| compound | symmetry | functional | electron effective mass [m_0] |
|---|---|---|---|
| KTlSiTe$_2$S | C2/m | ML-r²SCAN+rVV10 | 0.76 |